Q: What does ML-r2SCAN+U give for CrNb2O5N [Cm, monoclinic]?
A: The VB1–VB2 splitting in the spin channel of the VBM is 0.124 eV.

Q: What does ML-DFT-r2SCAN give for praseodymium cobalt hydride (PrCoH4) [Cmcm, orthorhombic]?
A: The VB1–VB2 splitting in the spin channel of the VBM is 0.130 eV.

Q: What does ML-r2SCAN+rVV10 give for yttrium manganese selenide (Y4MnSe7) [Cm, monoclinic]?
A: The VB1–VB2 splitting in the spin channel of the VBM is 0.164 eV.

Task: estimate the ML-r2SCAN+rVV10 result for Rb2SbUTe4 [P2/m, monoclinic].
Answer: VB1–VB2 splitting in the spin channel of the VBM 0.079 eV

Q: What does ML-r2SCAN+rVV10 give for Cr2S2ICl [Pmm2, orthorhombic]?
A: The VB1–VB2 splitting in the spin channel of the VBM is 0.136 eV.

Q: What does ML-r2SCAN+rVV10 give for copper strontium chloride (Cu5SrCl12) [P-1, triclinic]?
A: The VB1–VB2 splitting in the spin channel of the VBM is 0.021 eV.

Q: What does ML-DFT-r2SCAN give for Ga6CrGe2S14 [P1, triclinic]?
A: The VB1–VB2 splitting in the spin channel of the VBM is 1.464 eV.

Q: What does ML-DFT-r2SCAN give for lithium barium manganese fluoride (LiBaMnF6) [Imma, orthorhombic]?
A: The VB1–VB2 splitting in the spin channel of the VBM is 0.181 eV.

Task: estimate the ML-r2SCAN+U result for AgPdCrO4 [Imma].
Answer: VB1–VB2 splitting in the spin channel of the VBM 0.013 eV

Task: estimate the ML-r2SCAN+rVV10 result for K4TiH12RuO12 [P-1, triclinic].
Answer: VB1–VB2 splitting in the spin channel of the VBM 0.695 eV

Task: estimate the ML-r2SCAN+U result for Ir2(TeO3)F2 [Pca2_1, orthorhombic].
Answer: VB1–VB2 splitting in the spin channel of the VBM 0.007 eV

Q: What does ML-r2SCAN+rVV10 give for Gd2H2NCl2F [P6_3mc, hexagonal]?
A: The VB1–VB2 splitting in the spin channel of the VBM is 0.007 eV.

Task: estimate the ML-r2SCAN+U result for NiGeO3 [Pnma, orthorhombic].
Answer: VB1–VB2 splitting in the spin channel of the VBM 0.002 eV

Task: estimate the ML-DFT-r2SCAN result for PuCr2AgP14H6O24 [R3].
Answer: VB1–VB2 splitting in the spin channel of the VBM 0.024 eV

Task: estimate the ML-DFT-r2SCAN result for LaCuTa2O7Br [P4/mmm, tetragonal].
Answer: VB1–VB2 splitting in the spin channel of the VBM 0.293 eV

Task: estimate the ML-r2SCAN+U result for orthorhombic perovskite KMnF3 [Pnma, orthorhombic].
Answer: VB1–VB2 splitting in the spin channel of the VBM 0.000 eV

Q: What does ML-DFT-r2SCAN give for MnGa2Se2S2 [C2]?
A: The VB1–VB2 splitting in the spin channel of the VBM is 0.104 eV.

Task: estimate the ML-r2SCAN+U result for radium nickel manganese oxide (RaNi3Mn2O8) [P4mm, tetragonal].
Answer: VB1–VB2 splitting in the spin channel of the VBM 0.044 eV

Q: What does ML-r2SCAN+rVV10 give for cesium lead neptunium chloride (CsPb2NpCl8) [P2/m, monoclinic]?
A: The VB1–VB2 splitting in the spin channel of the VBM is 0.109 eV.

Task: estimate the ML-r2SCAN+rVV10 result for Na2USb2S6 [C2/m, monoclinic].
Answer: VB1–VB2 splitting in the spin channel of the VBM 0.088 eV

Task: estimate the ML-DFT-r2SCAN result for lithium copper neptunium sulfide (Li2Cu2NpS4) [Cm, monoclinic].
Answer: VB1–VB2 splitting in the spin channel of the VBM 0.170 eV

Task: estimate the ML-DFT-r2SCAN result for potassium protactinium neptunium selenide (K2PaNpSe6) [P2_1, monoclinic].
Answer: VB1–VB2 splitting in the spin channel of the VBM 0.056 eV

Task: estimate the ML-r2SCAN+rVV10 result for barium cerium gallium sulfide (Ba3CeGaS6) [Pban, orthorhombic].
Answer: VB1–VB2 splitting in the spin channel of the VBM 0.000 eV

Q: What does ML-r2SCAN+rVV10 give for C16H14IrF4O2S2 [P-1, triclinic]?
A: The VB1–VB2 splitting in the spin channel of the VBM is 0.167 eV.

Task: estimate the ML-r2SCAN+U result for gold molybdenum sulfide (Au2MoS5) [P4/m, tetragonal].
Answer: VB1–VB2 splitting in the spin channel of the VBM 0.023 eV

Q: What does ML-r2SCAN+U give for Rb3ZnNi2F9 [P4/mmm]?
A: The VB1–VB2 splitting in the spin channel of the VBM is 0.003 eV.

Q: What does ML-DFT-r2SCAN give for rubidium copper aluminum fluoride (Rb2CuAlF7) [Imma, orthorhombic]?
A: The VB1–VB2 splitting in the spin channel of the VBM is 0.500 eV.

Q: What does ML-r2SCAN+U give for Ni3SiO5 [P2_1/m, monoclinic]?
A: The VB1–VB2 splitting in the spin channel of the VBM is 0.007 eV.

Task: estimate the ML-r2SCAN+U result for yttrium manganese indium oxide (YMnInO5) [Pnma, orthorhombic].
Answer: VB1–VB2 splitting in the spin channel of the VBM 0.003 eV

Q: What does ML-r2SCAN+rVV10 give for KCa2CeAgBr11 [P42/mmc]?
A: The VB1–VB2 splitting in the spin channel of the VBM is 0.026 eV.

Q: What does ML-r2SCAN+U give for MnSi7Sn7F46 [P31]?
A: The VB1–VB2 splitting in the spin channel of the VBM is 0.083 eV.

Q: What does ML-r2SCAN+rVV10 give for Ca2ZnCoO2S2 [P3m1, trigonal]?
A: The VB1–VB2 splitting in the spin channel of the VBM is 0.012 eV.